(10-1)-oriented Hf2PdSb surface in P2_1/m | ML-DFT (r2SCAN) | meta-GGA (r2SCAN) adsorption energy for *H: -0.59 eV